Neural-network predictions for possibly hypothetical materials (not first-principles results).

Within ML-r²SCAN+rVV10, Ta(110) on CaCO3(10−14) (calcite structure) (remark: this method failed a lab check) is found to have an ideal work of separation of 1.0 J m-2.
Mo-terminated A15-structured Mo3Si (110) covered by Pt (001) was studied in ML-r²SCAN+rVV10 (remark: this method failed a lab check), where its ideal work of separation equals 5.4 J m-2.
Within ML-r²SCAN+rVV10, B-terminated aluminium diboride-structured MgB2 (0001) covered by Pt (001) (remark: this method failed a lab check) is found to have an ideal work of separation of 5.1 J m-2.
Within ML-r²SCAN+rVV10, Pt3Sn(111) on Ta2O5(111) (B-type pentoxide structure) (remark: this method failed a lab check) is found to have an ideal work of separation of 0.9 J m-2.